# Surrogate-model predictions for known or invented materials

[ML-r²SCAN] fcc Au, dilute Sb solute: solution energy E_sol (elemental solute reference) = 0.6 eV
[ML-r²SCAN+rVV10] C [P6₃/mmc], dilute Ga solute: solution energy E_sol (elemental solute reference) = 6.9 eV